Surrogate-model predictions

Compound & Theory & Remark & Interfacial work of separation [J/m2] \\
\hline
cubic zinc selenide (110) on a rhombohedral Ba$_3$As$_2$O$_8$(01$\bar{1}$2) substrate & ML-r2SCAN+rVV10 & - & 0.91 \\
hexagonal niobium diselenide (0001) on an orthorhombic chromium monoboride (021) substrate & ML-r2SCAN+rVV10 & - & 2.63 \\
interface between copper(111) and titanium disilicide (010) (C54 type) & ML-r2SCAN+rVV10 & this method has passed no lab check, and failed one on pairs that react & 3.02 \\
P63/mmc Re(0001) on Pm-3m SrTl(110) & ML-r2SCAN+rVV10 & - & 2.33 \\
hexagonal yttrium disilicide (11$\bar{2}$0) on a tetragonal thorium silicate (100) substrate & ML-r2SCAN+rVV10 & this method failed a lab check: work of separation & 0.73 \\
tetragonal copper dialuminide (101) on a hexagonal AlTi$_4$N$_3$(0001) substrate & ML-r2SCAN+rVV10 & - & 3.92 \\
tetragonal HfSiS(001) on a hexagonal tantalum disilicide (10$\bar{1}$0) substrate & ML-r2SCAN+rVV10 & - & 1.42 \\
tantalum nitride (10$\bar{1}$0) [P$\bar{6}$2m] on an orthorhombic silver sulfate (001) substrate & ML-r2SCAN+rVV10 & this method failed a lab check: work of separation & 2.6 \\
I4/mcm Zr2Ni(110) on Fm-3m PbSe(111) & ML-r2SCAN+rVV10 & this method failed a lab check: work of separation & 2.64 \\
Pnma Ca2Ge(100) on P63mc AlN(10-10) & ML-r2SCAN+rVV10 & - & 1.67 \\
tetragonal zirconium trialuminide (001) on a cubic Pd$_{13}$Te$_3$(100) substrate & ML-r2SCAN+rVV10 & - & 4.36 \\
trigonal lithium hexafluorozirconate (10$\bar{1}$1) on a titanium dioxide (110) [P4$_2$/mnm] substrate & ML-r2SCAN+rVV10 & - & 0.7 \\